Estimated by a model fitted to DFT

anatase (TiO₂), copper-hydrogen pair (Cuᵢ–Hᵢ)
functional: ML-HSE06
binding energy (positive if they attract) (Cu_i(+2) + H_i(+1) → Cu_i–H_i(+3)): -0.12 eV

2H-MoS₂ in P6₃/mmc, no. 194, titanium-tungsten pair (TiMo–WMo)
functional: ML-HSE06
binding energy (positive if they attract) (Ti_Mo(0) + W_Mo(0) → Ti_Mo–W_Mo(0)): -0.13 eV

HfO₂ in Pca2₁, no. 29, lanthanum-vacancy pair (LaHf–VHf)
functional: ML-HSE06
binding energy (positive if they attract) (La_Hf(-1) + v_Hf(-2) → La_Hf–v_Hf(-3)): 0.44 eV

diamond cubic Si in Fd3̄m, no. 227, selenium-lithium pair (Se_Si–Liᵢ)
functional: ML-HSE06
binding energy (positive if they attract) (between neutral defects): 0.54 eV

InGaZnO₄ in P2/m, no. 10, arsenic-tin pair (AsO–SnGa), ordered alloy
functional: surrogate HSE06
remark: shallow levels aren't counted
transition level above valence band (+4/+3): 0.56 eV

diamond-cubic Ge in Fd-3m, Be on Ge's site next to interstitial K
functional: estimated HSE06
binding energy (positive if they attract) (between neutral defects): 1.41 eV

bixbyite In₂O₃, vacancy-lithium pair (V_In–Liᵢ)
functional: estimated HSE06
remark: shallow levels aren't counted
transition level above valence band (+1/-2): 1.52 eV

bcc Ta, diffusion of tantalum-site beryllium via tantalum vacancies
functional: ML-r²SCAN
migration barrier: 1.01 eV

zinc-blende GaP, migration of the bromine interstitial, singly negative
functional: estimated HSE06
migration barrier: 1.06 eV

β-Ga₂O₃ in C2/m, no. 12, copper-hydrogen pair (Cuᵢ–Hᵢ)
functional: ML-estimated HSE06
binding energy (positive if they attract) (between neutral defects): 1.01 eV

4H-SiC in P63mc, Al on Si's site next to La on C's site
functional: ML-HSE06
binding energy (positive if they attract) (Al_Si(-1) + La_C(+2) → Al_Si–La_C(+1)): 1.54 eV

fluorite CaF₂, germanium-silicon pair (GeCa–SiF)
functional: ML-HSE06
remark: shallow levels aren't counted
transition level below conduction band (-2/-4): 0.83 eV

BN in F-43m, Ba on B's site next to Hf on B's site
functional: estimated HSE06
binding energy (positive if they attract) (Ba_B(-1) + Hf_B(0) → Ba_B–Hf_B(-1)): 0.86 eV

zinc-blende ZnSe in F4̄3m, no. 216, lanthanum-lithium pair (LaZn–LiZn)
functional: ML-predicted HSE06
binding energy (positive if they attract) (between neutral defects): 2.87 eV

wurtzite ZnO, chlorine-magnesium pair (ClO–MgZn)
functional: surrogate HSE06
binding energy (positive if they attract) (between neutral defects): -0.11 eV

tungstenite (WS₂) in P6₃/mmc, no. 194, molybdenum-titanium pair (MoW–TiW)
functional: ML-estimated HSE06
remark: shallow levels aren't counted
transition level below conduction band (0/-1): 1.36 eV

alpha-quartz GeO₂ in P3₁21, no. 152, lanthanum-silicon pair (LaGe–SiGe)
functional: ML-HSE06
binding energy (positive if they attract) (La_Ge(+2) + Si_Ge(0) → La_Ge–Si_Ge(+2)): 0.56 eV

β-Si₃N₄ in P6₃/m, no. 176, scandium-selenium pair (ScSi–SeN)
functional: ML-estimated HSE06
remark: shallow levels aren't counted
transition level above valence band (0/-2): 5.15 eV

cassiterite (SnO₂), arsenic-nickel pair (AsO–NiSn)
functional: ML-HSE06
remark: shallow levels aren't counted
transition level above valence band (+1/-1): 2.28 eV

monoclinic ZrO₂ in P2₁/c, no. 14, aluminum-chlorine pair (Al_Zr–Clᵢ)
functional: surrogate HSE06
binding energy (positive if they attract) (Al_Zr(-1) + Cl_i(+1) → Al_Zr–Cl_i(0)): 1.19 eV

zinc-blende GaAs in F4̄3m, no. 216, lutetium-nitrogen pair (LuGa–NAs)
functional: ML-estimated HSE06
binding energy (positive if they attract) (Fermi level at the conduction band's bottom): 0.62 eV

alpha-quartz SiO₂ in P3₂21, no. 154, antimony-zinc pair (SbSi–ZnSi)
functional: ML-HSE06
remark: shallow levels aren't counted
transition level above valence band (-1/-3): 6.46 eV

zinc-blende InP in F-43m, B on In's site next to N on P's site
functional: ML-predicted HSE06
binding energy (positive if they attract) (Fermi level at the valence band's top): -0.3 eV

corundum (Al₂O₃), fluorine-manganese pair (F_O–Mnᵢ)
functional: ML-HSE06
remark: shallow levels aren't counted
transition level above valence band (+4/+3): 1.31 eV